These calculated values have been blurred a little, so none is exact

approximate HSE06 run on ferroelectric orthorhombic hafnium(IV) oxide, complex of nitrogen incorporated on the oxygen sublattice and an oxygen vacancy (remark: a level of N_O–v_O may be missing) finished: transition level below conduction band (+1/0) = 2.03 eV
approximate HSE06 run on ordered Hf₀.₅Zr₀.₅O₂ (space group Pc), complex of tungsten incorporated on the hafnium sublattice and a zirconium vacancy, ordered alloy structure (remark: v_Zr can rearrange into a lower defect; a level of W_Hf–v_Zr may be missing) finished: binding energy (positive if they attract) (W_Hf(+2) + v_Zr(-4) → W_Hf–v_Zr(-2)) = 1.67 eV
approximate HSE06 run on 3C-carborundum (space group F-43m), complex of nitrogen incorporated on the carbon sublattice and phosphorus incorporated on the silicon sublattice finished: transition level above valence band (+2/0) = 1.74 eV
approximate HSE06 run on tetragonal rutile tin(IV) oxide, complex of antimony incorporated on the tin sublattice and zinc incorporated on the tin sublattice finished: binding energy (positive if they attract) (Sb_Sn(+1) + Zn_Sn(-2) → Sb_Sn–Zn_Sn(-1)) = 0.92 eV
approximate HSE06 run on diamond cubic Si (space group Fd-3m), Ga on Si's site next to a vacancy of Si finished: binding energy (positive if they attract) (between neutral defects) = 1.93 eV
approximate HSE06 run on alpha-quartz silicon(IV) oxide, complex of carbon incorporated on the oxygen sublattice and fluorine in an interstitial position (remark: C_O–F_i can rearrange into a lower defect; F_i can rearrange into a lower defect) finished: binding energy (positive if they attract) (between neutral defects) = 4.04 eV
approximate HSE06 run on sapphire (aluminum(III) oxide), complex of germanium incorporated on the aluminum sublattice and lanthanum incorporated on the aluminum sublattice finished: binding energy (positive if they attract) (Ge_Al(+1) + La_Al(+1) → Ge_Al–La_Al(+2)) = -0.39 eV
approximate HSE06 run on β-gallium sesquioxide, complex of carbon incorporated on the oxygen sublattice and zinc incorporated on the gallium sublattice finished: transition level above valence band (0/-1) = 2.89 eV
approximate HSE06 run on wurtzite aluminium nitride (space group P6₃mc), complex of zinc incorporated on the aluminum sublattice and an aluminum vacancy (remark: Zn_Al–v_Al can rearrange into a lower defect) finished: transition level above valence band (-1/-2) = 1.69 eV
approximate HSE06 run on wurtzite gallium mononitride (space group P6₃mc), complex of calcium incorporated on the gallium sublattice and calcium incorporated on the gallium sublattice (remark: the host may rearrange around Ca_Ga–Ca_Ga(+1)) finished: binding energy (positive if they attract) (Fermi level at the valence band's top) = 0.49 eV
approximate HSE06 run on baddeleyite (zirconium(IV) oxide), complex of tantalum incorporated on the zirconium sublattice and an oxygen interstitial (remark: Ta_Zr–O_i(+1) is lower with its parts further apart) finished: transition level above valence band (+2/+1) = 1.38 eV
approximate r²SCAN run on zincblende boron monoarsenide, diffusion of the In_B-V_B complex, 3- charge state (remark: The r2SCAN search in 216 sites also met a path whose top is at only about 3.4 eV) finished: migration barrier (in all three dimensions) = 3.93 eV
approximate HSE06 run on carbon (space group Fd-3m), substitutional oxygen finished: transition level above valence band (+2/+1) = -0.02 eV
approximate r²SCAN run on zincblende zinc telluride, potassium diffusing interstitially, 1+ charge state (remark: The lowest form's or the saddle's largest moves, in the smaller cell and then in HSE06, add up to over 0.8 Å, so HSE06's value is less sure) finished: migration barrier (in all three dimensions) = 1.41 eV
approximate HSE06 run on A-type lanthanum sesquioxide, complex of silicon incorporated on the lanthanum sublattice and strontium incorporated on the lanthanum sublattice finished: binding energy (positive if they attract) (Si_La(-1) + Sr_La(-1) → Si_La–Sr_La(-2)) = -0.13 eV
approximate r²SCAN run on rhombohedral yttrium oxide fluoride, bromine diffusing interstitially, 1+ charge state finished: migration barrier (in all three dimensions) = 1.56 eV